Estimates, from a fitted model

For each compound: ML-estimated formation enthalpy [eV/atom]; ML-estimated melting point [K]
KEuO2, -2.79 1907
TlClO, -0.86 894
Ge3Co, -0.11 983
Ga₂GeO₅, -2.16 1732
SZn3, -0.37 910
europium magnesium bromide EuMg₂Br₇, -1.86 821
potassium palladium iodide K₂PdI₄, -1.09 711
cesium rubidium erbium chloride Cs₂RbErCl₆, -2.50 1137
I₂O₇, -0.14 465
Fe₂SO₂, -1.23 1255
indium silver selenide InAg₃Se₃, -0.32 1002
molybdenum carbide Mo₇C₃, -0.13 2544
intermetallic PdGa₃, -0.41 740
CaSb₂PCl₁₁, -1.21 419
strontium europium chloride Sr₃Eu₂Cl₁₀, -2.81 1075
beryllium arsenide Be₃As₂, -0.28 1766
Rb₂TeO₄ (No. 139), -1.64 1093
PF₃, -2.43 184
Cs10Nd3Cl19, -2.44 1099
tin phosphide Sn₃P₄, -0.15 885
sodium samarium chloride NaSmCl₄, -2.47 855
silver titanium telluride AgTiTe₂, -0.56 1172
HfAu, -0.59 2119
intermetallic Ca₂Sc₆Al₁₁Ir₄, -0.76 1734